* Rh(111) on a LaAlO$_3$(11−20) (rhombohedral perovskite type) substrate: ML-r2SCAN+rVV10 with HSE06 band edges electron injection barrier 2.0 eV
* Ce(001) on a CaWO$_4$(001) (scheelite type) substrate: ML-r2SCAN+rVV10 with HSE06 band edges electron injection barrier 0.8 eV
* Cd(0001) on Sr-ended SrHfO3(010) (orthorhombic perovskite structure): ML-r2SCAN+rVV10 with HSE06 band edges electron injection barrier 2.7 eV
* Os(0001) on a B$_2$O$_3$(01−11) (trigonal boria type) substrate: ML-r2SCAN+rVV10 with HSE06 band edges electron injection barrier 3.7 eV
* Cu$_3$Au(111) on a Ga$_2$O$_3$(010) (β-gallia structure) substrate: ML-r2SCAN+rVV10 with HSE06 band edges electron injection barrier 1.4 eV
* In(101) on a BaSO$_4$(001) (baryte type) substrate: ML-r2SCAN+rVV10 with HSE06 band edges electron injection barrier 3.7 eV
* Au(001) on KMgF3(110) (cubic perovskite structure): ML-r2SCAN+rVV10 with HSE06 band edges electron injection barrier 4.2 eV
* Ni(001) on Nb2O5(100) (B-type pentoxide structure): ML-r2SCAN+rVV10 with HSE06 band edges electron injection barrier 0.6 eV
* Nb(110) on a Li-terminated LiAlO$_2$(101) (γ-LiAlO2 type) substrate: ML-r2SCAN+rVV10 with HSE06 band edges electron injection barrier 1.7 eV
* Al3Sc(111) on C(111) (diamond structure): ML-r2SCAN+rVV10 with HSE06 band edges electron injection barrier 3.9 eV
* Ti(0001) on a NaTaO$_3$(120) (orthorhombic perovskite type) substrate: ML-r2SCAN+rVV10 with HSE06 band edges electron injection barrier -0.1 eV
* Ce(001) on a SiO$_2$(001) (α-cristobalite structure) substrate: ML-r2SCAN+rVV10 with HSE06 band edges electron injection barrier 2.5 eV
* Al(111) on a La$_2$SiO$_5$(100) (X1 oxyorthosilicate type) substrate: ML-r2SCAN+rVV10 with HSE06 band edges electron injection barrier 1.9 eV
* Na(110) on a Si-terminated La$_2$SiO$_5$(010) (X1 oxyorthosilicate type) substrate: ML-r2SCAN+rVV10 with HSE06 band edges electron injection barrier 1.1 eV
* Tl(0001) on NaCl(001) (rock salt structure): ML-r2SCAN+rVV10 with HSE06 band edges electron injection barrier 2.5 eV
* Co(0001) on SrHfO3(001) (orthorhombic perovskite structure): ML-r2SCAN+rVV10 with HSE06 band edges electron injection barrier 2.0 eV
* Li(110) on MgO(110) (rock salt structure): ML-r2SCAN+rVV10 with HSE06 band edges electron injection barrier 2.1 eV
* Nb(110) on an YF$_3$(010) (β-YF3 type) substrate: ML-r2SCAN+rVV10 with HSE06 band edges electron injection barrier 3.3 eV
* In(101) on PbWO4(101) (scheelite structure): ML-r2SCAN+rVV10 with HSE06 band edges electron injection barrier 1.6 eV
* Mg(0001) on a KCl(001) (rock salt type) substrate: ML-r2SCAN+rVV10 with HSE06 band edges electron injection barrier 2.5 eV
* Rh(111) on an InTaO$_4$(010) (wolframite type) substrate: ML-r2SCAN+rVV10 with HSE06 band edges electron injection barrier 2.0 eV
* V(110) on a Sr$_2$TiO$_4$(001) (K2NiF4 type) substrate: ML-r2SCAN+rVV10 with HSE06 band edges electron injection barrier -0.3 eV
* Pt(111) on a C(111) (diamond structure) substrate: ML-r2SCAN+rVV10 with HSE06 band edges electron injection barrier 3.9 eV
* Pd(001) on a ScPO$_4$(100) (zircon type) substrate: ML-r2SCAN+rVV10 with HSE06 band edges electron injection barrier 2.6 eV
* Rh(001) on a LaGaO$_3$(100) (orthorhombic perovskite type) substrate: ML-r2SCAN+rVV10 with HSE06 band edges electron injection barrier 2.4 eV
* Ru(0001) on an AlF$_3$(01−12) (rhombohedral trifluoride type) substrate: ML-r2SCAN+rVV10 with HSE06 band edges electron injection barrier 2.3 eV
* Re(0001) on a LaGaO$_3$(010) (orthorhombic perovskite type) substrate: ML-r2SCAN+rVV10 with HSE06 band edges electron injection barrier 2.5 eV
* V(110) on a SiO$_2$(110) (rutile structure) substrate: ML-r2SCAN+rVV10 with HSE06 band edges electron injection barrier 3.5 eV
* Co(0001) on a CaMoO$_4$(112) (scheelite type) substrate: ML-r2SCAN+rVV10 with HSE06 band edges electron injection barrier 0.7 eV
* K(110) on La2SiO5(100) (X1 oxyorthosilicate structure): ML-r2SCAN+rVV10 with HSE06 band edges electron injection barrier 1.5 eV
* In(101) on Mg-ended KMgF3(001) (cubic perovskite structure): ML-r2SCAN+rVV10 with HSE06 band edges electron injection barrier 4.2 eV
* Pd(111) on a LiNbO$_3$(11−20) (lithium niobate type) substrate: ML-r2SCAN+rVV10 with HSE06 band edges electron injection barrier 1.4 eV